Estimates, from a fitted model

# ML-estimated elastic constant c44 [GPa]; ML-estimated isotropic shear modulus [GPa]; ML-estimated bulk modulus B [GPa]; ML-estimated highest phonon frequency [cm⁻¹]; ML-estimated heat conductivity [W/(m K)]
VFePd intermetallic: 100 71 176 280 16
CrCoPd [Fm-3m]: 110 75 171 253 25
Mn0.33Fe0.67 intermetallic: 120 81 135 311 18